Predictions of a model fitted to DFT for known or invented materials (not simulated directly):

We ran ML-r²SCAN on Mg2RbCs3H8 in P4/mmm, No. 123 and found that its hole Frohlich coupling is 3.2.
When P-4m2 AlInP2(100) [zincblende (110)] on P63/mmc CuAlO2(10-10) is calculated with ML-r2SCAN+rVV10, the shortest distance across is 1.82 Å.